Estimates for ideal, clean interfaces

formula & method & remark & result \\
\hline
TiN (001)/WO3 (−101) stack & surrogate r2SCAN+rVV10 & this method failed a lab check: a work of adhesion's change between two substrates & work of separation (WoS) 1.38 J/m² \\
orthorhombic PtGe (001) deposited on cubic TbNiSb (110) & surrogate r2SCAN+rVV10 & this method failed a lab check: work of separation & work of interfacial separation 1.96 J/m² \\
Pnma PbBr2(001) on P4/nmm PbClF(001) & surrogate r2SCAN+rVV10 & - & work of interfacial separation 0.28 J/m² \\
hexagonal LiPd (10-11) deposited on trigonal GeO2 (10-10) & surrogate r2SCAN+rVV10 & this method failed a lab check: work of separation & work of interfacial separation 3.39 J/m² \\
K (110)/Si-terminated RuSi (111) stack & surrogate r2SCAN+rVV10 & this method has passed no lab check, and failed one on pairs that react & work of separation (WoS) 1.33 J/m² \\
CrB-type TaB (111) deposited on tetragonal W5Si3 (110) & surrogate r2SCAN+rVV10 & - & work of interfacial separation 4.65 J/m² \\
hexagonal Ti (0001) deposited on monoclinic HfO2 (10-1) & surrogate r2SCAN+rVV10 & this method failed a lab check: work of separation & work of interfacial separation 2.44 J/m² \\
Pm-3m ThTe(110) on Fm-3m ZrN(100) & surrogate r2SCAN+rVV10 & - & work of interfacial separation 1.41 J/m² \\
cubic ZrRh3 (110) deposited on cubic TiW (110) [bcc (110)] & surrogate r2SCAN+rVV10 & - & work of interfacial separation 5.33 J/m² \\
monoclinic TiS3 (10-1) deposited on rhombohedral CdCl2 (0001) & surrogate r2SCAN+rVV10 & - & work of interfacial separation 0.24 J/m² \\
P4/mmm FePt(101) on P63/mmc Zr(10-10) & surrogate r2SCAN+rVV10 & - & work of interfacial separation 4.15 J/m² \\
Sn(100) on MoN(10−11) (δ-MoN structure) & surrogate r2SCAN+rVV10 & this method has passed no lab check, and failed one on pairs that react & work of separation (WoS) 1.95 J/m² \\